Estimates for ideal, clean interfaces

formula & functional & work of separation [J/m²] \\
\hline
Ti(0001) on LuMg(111) & ML-r2SCAN+rVV10 & 2.82 \\
Ag$_{2}$BaSnS$_{4}$(001) on ZnTe(110) & ML-r2SCAN+rVV10 & 0.32 \\